Estimated by a model fitted to DFT

{"compound": "LaPt₂(111)/GeS(100) junction", "method": "ML-r2SCAN+rVV10", "remark": "this method failed a lab check: work of separation", "work of separation [J/m²]": 1.65}
{"compound": "LuRh₂(110)/Ta₃Al₂C(110) junction", "method": "ML-r2SCAN+rVV10", "work of separation [J/m²]": 5.41}
{"compound": "Ag(100)/CuAu(101) junction", "method": "ML-r2SCAN+rVV10", "work of separation [J/m²]": 2.33}
{"compound": "Pd₇Se₂(001)/YCu₅(10-10) junction", "method": "ML-r2SCAN+rVV10", "work of separation [J/m²]": 3.28}